Values estimated by a neural network (not first-principles results).

When a (001) slab of barium strontium copper silicide (BaSrCuSi) (Amm2) is calculated with ML-RPBE, the adsorption energy of atomic nitrogen at the GGA-RPBE level is -0.67 eV. When a (11$\bar{2}$1) slab of iron copper germanide (FeCuGe) (P$\bar{6}$2m) is calculated with ML-RPBE, the adsorption energy of atomic hydrogen at the GGA-RPBE level is -0.44 eV. When the (0001) surface of Ca2Pt8P (P-6m2) is calculated with ML-r²SCAN, the ΔE$_{ads}$(CO) at the r²SCAN level is -2.18 eV. We ran ML-BEEF-vdW, on RPBE's structures on the (001) facet of Sc3MnC4 (Immm, orthorhombic) and found that its energy of adsorption E$_{ad}$ of nitrogen at the BEEF-vdW level is -1.11 eV. We ran an ML model of the study of adsorption in HSE06 (starting from r2SCAN's structures) on a (01$\bar{1}$2) slab of niobium tin carbide (Nb$_{4}$Sn$_{2}$C$_{3}$) (P$\bar{3}$m1) and found that its E$_{ads}$(N) from HSE06 is -0.63 eV. We ran ML-RPBE on the (112) surface of PdZnAl4 (I41/amd) and found that its adsorption energy of atomic hydrogen at the GGA-RPBE level is -0.18 eV. We ran ML-r²SCAN on the (11$\bar{1}$) intermetallic Ti$_{4}$Nb$_{2}$Bi surface (C2) and found that its r²SCAN ΔE$_{ads}$(H) is -1.19 eV. We ran ML-RPBE on a (10$\bar{1}$1) slab of rhodium ruthenium telluride (Rh$_{2}$RuTe$_{6}$) (P$\bar{3}$1m) and found that its adsorption energy of atomic oxygen at the GGA-RPBE level is 1.56 eV. When the (110) surface of Ga5Sb4 (I4/m) is calculated with an ML model of the study of adsorption in HSE06 (starting from r2SCAN's structures), the E$_{ads}$(H) from HSE06 is 0.19 eV. We ran an ML model of the study of adsorption in HSE06 (starting from r2SCAN's structures) on the (100) surface of MnS2 (Pa-3) and found that its E$_{ads}$(H) from HSE06 is 0.47 eV. When the (2-1-13) surface of Mg12Sc5As9 (P31m) is calculated with ML-RPBE, the adsorption energy of atomic hydrogen at the GGA-RPBE level is -0.68 eV. When the (112) intermetallic Pd$_{8}$Au$_{2}$Ir surface (C2/m) is calculated with ML-RPBE, the adsorption energy of atomic oxygen at the GGA-RPBE level is 1.01 eV. We ran an ML model of the study of adsorption in HSE06+D4 (starting from r2SCAN's structures) on a (11$\bar{2}$0) slab of titanium niobium carbide (Ti$_{12}$Nb$_{7}$C$_{15}$) (P6$_{3}$/mmc) and found that its adsorption energy E$_{ads}$ of CO calculated using HSE06 with the D4 dispersion correction is -3.16 eV. We ran an ML model of the study of adsorption in HSE06 (starting from r2SCAN+rVV10's structures) on a (130) slab of titanium ruthenium boride (Ti$_{3}$RuB$_{3}$) (Cmcm) and found that its E$_{ads}$(O) from HSE06 is -2.70 eV. When the (11-20) surface of Ag6ZnSi (P-6m2) is calculated with an ML model of the study of adsorption in HSE06+D4 (starting from r2SCAN's structures), the adsorption energy E$_{ads}$ of NH$_{3}$ calculated using HSE06 with the D4 dispersion correction is -0.66 eV. We ran ML-RPBE on a (11$\bar{2}$1) slab of gadolinium molybdenum silicide (GdMoSi) (P$\bar{6}$2m) and found that its adsorption energy of atomic nitrogen at the GGA-RPBE level is -1.91 eV. When a (100) slab of tantalum phosphide (TaP$_{2}$) (P4$_{2}$/mnm) is calculated with ML-r²SCAN, the r²SCAN ΔE$_{ads}$(F) is -1.18 eV. We ran an ML model of the study of adsorption in HSE06 (starting from r2SCAN's structures) on a (110) slab of titanium gallium silicide (Ti$_{5}$GaSi$_{2}$) (I4/mcm) and found that its E$_{ads}$(S) from HSE06 is -3.67 eV. We ran an ML model of the study of adsorption in HSE06 (starting from r2SCAN's structures) on the (201) intermetallic Tm$_{2}$Cu$_{2}$In surface (P4/mbm) and found that its E$_{ads}$(H) from HSE06 is -0.84 eV. We ran ML-r²SCAN on the (001) intermetallic Ni$_{2}$CoPt$_{2}$ surface (P2/m) and found that its r²SCAN ΔE$_{ads}$(F) is 0.50 eV. We ran ML-RPBE on a (0001) slab of iron antimonide (Fe$_{5}$Sb) (P$\bar{3}$m1) and found that its adsorption energy of atomic oxygen at the GGA-RPBE level is 0.00 eV. We ran ML-RPBE on the (0001) Ni$_{8}$Cu$_{3}$Ga$_{4}$Sn$_{2}$Mg$_{2}$ surface (R$\bar{3}$m) and found that its adsorption energy of atomic hydrogen at the GGA-RPBE level is 0.02 eV. When a (31$\bar{1}$) slab of barium vanadium oxide (Ba$_{2}$V$_{6}$O$_{13}$) (C2/m) is calculated with ML-r²SCAN, the r²SCAN ΔE$_{ads}$(N) is -0.05 eV. We ran an ML model of the study of adsorption in HSE06+D4 (starting from r2SCAN's structures) on the (001) La$_{3}$SiN$_{4}$ surface (I4/mcm) and found that its adsorption energy E$_{ads}$ of CO calculated using HSE06 with the D4 dispersion correction is -2.02 eV.